Estimated by a model fitted to DFT

estimated HSE gives a complex of Si on the N site and Sr substituting for Si in sinoite (disilicon dinitride oxide) (remark: shallow levels aren't counted) a (3-/2-) charge transition level above the VBM of 4.5 eV.
estimated HSE gives a complex of C substituting for Ga and Fe in an interstitial position in hexagonal gallium nitride (remark: shallow levels aren't counted) a (2+/3+) charge transition level above the VBM of 0.93 eV.
ML-predicted HSE gives a complex of B substituting for Si and Br substituting for O in alpha-quartz silica (remark: shallow levels aren't counted) a (0/1+) charge transition level above the VBM of 0.71 eV.
ML-HSE gives a complex of Ni substituting for Zr and Y substituting for Zr in monoclinic zirconia [P2₁/c] (remark: shallow levels aren't counted) an acceptor ionization energy (1-/0) of 1.03 eV.
ML-HSE predicts that P on Mg's site next to Y on Mg's site in MgO [Fm-3m] (remark: shallow levels aren't counted) has a (3-/2-) charge transition level above the VBM of 6.32 eV.
estimated HSE predicts that a complex of B substituting for Al and Fe substituting for Al in 2H-aluminum nitride (remark: shallow levels aren't counted) has an acceptor ionization energy (1-/0) of 3.3 eV.
ML-estimated HSE predicts that a complex of Ca substituting for Al and Te substituting for O in corundum (alumina) (remark: shallow levels aren't counted) has a (4+/5+) charge transition level above the VBM of 0.26 eV.
estimated HSE gives Ge on In's site next to Re on Zn's site in InGaZnO4 [P2/m] (an ordered alloy) (remark: shallow levels aren't counted) a (3+/4+) charge transition level above the VBM of 1.46 eV.
ML-predicted HSE predicts that a complex of Hf substituting for In and S substituting for P in cubic indium phosphide [F4̄3m] (remark: shallow levels aren't counted) has a (1+/2+) charge transition level above the VBM of 1.29 eV.
surrogate HSE predicts that a complex of F in an interstitial position and N in an interstitial position in zincblende Si₀.₅Ge₀.₅ (ordered alloy structure) (remark: shallow levels aren't counted) has a (2-/0) charge transition level above the VBM of 0.98 eV.
ML-HSE gives a complex of a missing Ge atom and vanadium in an interstitial position in quartz-type germanium dioxide (remark: shallow levels aren't counted) an acceptor ionization energy (1-/0) of 3.6 eV.
ML-estimated HSE gives Al on C's site next to Cl on C's site in C [Fd-3m] (remark: shallow levels aren't counted) a (1+/2+) charge transition level above the VBM of 1.98 eV.
ML-predicted HSE gives a complex of Ba substituting for Ga and Fe substituting for Ga in zincblende gallium arsenide (remark: shallow levels aren't counted) a (0/1+) charge transition level above the VBM of 0.16 eV.
estimated HSE gives a complex of Hf substituting for Si and Se substituting for N in beta-silicon nitride (remark: shallow levels aren't counted) a (0/1+) charge transition level above the VBM of 3.59 eV.
ML-HSE gives a complex of Y substituting for Ti and Cr in an interstitial position in rutile (titanium dioxide) (remark: shallow levels aren't counted) a (2+/3+) charge transition level above the VBM of 0.34 eV.
ML-estimated HSE gives a complex of C substituting for O and Zr substituting for Sn in α-tin monoxide (remark: shallow levels aren't counted) a (0/4+) charge transition level above the VBM of 0.24 eV.